Machine-learning estimates for materials that may not exist

PtGe$_2$ contact to CdS(0001) by ML-r2SCAN with HSE06 band edges (remark: this method failed a lab check) -> n-type SBH 0.44 eV
YH$_2$ contact to O-terminated diamond(001) by ML-r2SCAN with HSE06 band edges (remark: this method failed a lab check) -> n-type SBH 4.07 eV
SrGe contact to Ga$_2$AsSb(001) by ML-r2SCAN with HSE06 band edges (remark: this method failed a lab check) -> n-type SBH -0.10 eV
VNi$_2$Ga contact to β-Ga$_2$O$_3$(001) by ML-r2SCAN with HSE06 band edges (remark: this method failed a lab check) -> n-type SBH 0.55 eV
Nb$_3$Ga contact to GaAs(001) by ML-r2SCAN with HSE06 band edges (remark: this method failed a lab check) -> n-type SBH 0.61 eV
LaZn4 on 4H-SiC(000-1) by ML-r2SCAN with HSE06 band edges (remark: this method failed a lab check) -> n-type SBH 2.26 eV
WNi$_4$ contact to β-Ga$_2$O$_3$(100) by ML-r2SCAN with HSE06 band edges (remark: this method failed a lab check) -> n-type SBH 0.47 eV
ScCu$_2$Ga contact to AlGaN$_2$(10$\bar{1}$0) by ML-r2SCAN with HSE06 band edges (remark: this method failed a lab check) -> n-type SBH 1.68 eV